Output of a DFT surrogate for real and hypothetical materials:

At the ML-r2SCAN+rVV10 level, amorphous Si19Sn32Sb49 (remark: a learned potential made the glass) shows a ρ of 5.65 g/cm³. At the ML-r2SCAN level, a crystalline Cr₃Al/a-ZrO₂ gate stack (remark: a learned potential made the glass) shows a work of adhesion W_ad for rigid separation of 2.92 J/m2. At the ML-HSEsol level, Sr₂MgP₂ [Cmc2₁, orthorhombic] shows an electronic dielectric constant of 6.72. According to ML-r2SCAN, CsTl(AsH)₂ [I4/m, tetragonal] has an E_f of -0.22 eV atom⁻¹. At the ML model of the study of adsorption in HSE06+D4 (starting from r2SCAN+rVV10's structures) level, the ThHfC₂(101̄4) surface [R3̄m, rhombohedral] shows an energy of adsorption of CO from the D4-corrected HSE06 hybrid functional of -1.96 eV. At the ML-r2SCAN+D4 level, Ta₂Nb₃Te₅Cl₅O₁₅ [P1̄, triclinic] shows a compression modulus of 34.9 GPa. At the ML-r2SCAN level, the Mn₇W₂N₉(001) surface [C2, monoclinic] shows a work function of 3.99 eV. According to ML-HSE06, N_O in BaSrZn₂O₂Se₂ [P3m1, trigonal] (remark: further charges may be stable) has an acceptor ionization energy (-/0) of 1.88 eV. According to ML-r2SCAN+rVV10, a cubic NiAl(111)/α-CaF₂(111) stack (remark: this method failed a lab check) has a W_sep of 0.74 J/m2. At the ML-r2SCAN+rVV10 with HSE06 band edges level, the hexagonal K₃P(0001)/tetragonal ThOTe(001) interface shows a VBO (film relative to the substrate) of 0.54 eV. At the ML-r2SCAN level, Pb₃Sc₄O₁₂ [R3, rhombohedral] shows an ε_s of 23.1. According to ML-r2SCAN, V_Th[0] in Th₃In₃Fe₅N₂ [Fd3̄m, cubic] (at the Th-rich extreme) has a ΔE_f of 3.35 eV. At the ML-r2SCAN level, the Pd₂Si₃(101̄1) surface [P6₃/mmc, hexagonal] shows a specific surface energy of 1.12 J/m2. According to ML-r2SCAN+rVV10, bilayer NbNi₂Te₂ (remark: this method failed a lab check) has a work of separation W_sep of 0.376 J/m2. At the ML-r2SCAN+rVV10 level, SrYP [P21/m] shows an E_f of -1.12 eV atom⁻¹. At the ML-r2SCAN with HSE06's shift level, amorphous Ta57Nb34Ge9 oxide (remark: a learned potential made the glass; this method failed a lab check) shows a predicted E_Tauc of 4.39 eV.